Output of a DFT surrogate for materials that may not exist (not first-principles results).

[ML-r²SCAN+rVV10] Fr2CoS2 [Ibam]: m_h* = 4.3 m0
[ML-r²SCAN and r²SCAN+rVV10] Tl3NbS4 [I-43m]: static dielectric constant ε_0 = 18.5
[ML-r²SCAN+rVV10] a-AsSbSe (atomic ratio As:Sb:Se = 23:14:63) (remark: a learned potential made the glass): tensile modulus = 16.2 GPa
[ML-r2SCAN] ZnSnAs2O6 [Cm]: static dielectric constant ε_0 = 8.7